Machine-learning estimates, not calculations

rutile tin(IV) oxide, fluorine-phosphorus pair (F_O–P_Sn) by estimated HSE06 => binding energy (positive if they attract) (between neutral defects) 0.09 eV
h-boron nitride (P6_3/mmc), arsenic-silicon pair (As_B–Si_B) by ML-HSE06 => binding energy (positive if they attract) (As_B(0) + Si_B(0) → As_B–Si_B(0)) 0.61 eV
4H-carborundum, migration of the Bi_Si–V_Si pair, singly negative by ML-estimated r2SCAN => migration barrier 4.46 eV
zinc blende ZnS, phosphorus-silicon pair (P_Zn–Si_Zn) by ML-HSE06 => binding energy (positive if they attract) (between neutral defects) 0.88 eV